Estimates, from a fitted model

Each compound, then its ML-estimated Debye temperature Θ_D [kelvins]
BeNbPt, 345
SmAuP, 259
Sm3SnC, 294
V0.91Yb0.09, 333
SrW2B2C, 435
BaAlSnF, 254
Al1.01Co0.3465Fe0.1485Pt0.495, 394
Mg5SiP, 505
S2O5, 217
FeTePSe2, 191
NdSeO, 286
Mg2MnIr5B2, 333
FePtSb, 221
Rh1.08Ge0.85Si0.15, 338
TmIn4Pd, 214
Fe2Rh, 374
BaGaCo, 159
ScRh2, 347
Zn3Bi2, 158
K3Ga3TeH14, 222
Sr0.75Ca0.25Ge12Pt4, 195
La0.25Ce0.75Ga3, 283
AlMn6Ge6, 483
Te4Mo0.65W1.35, 151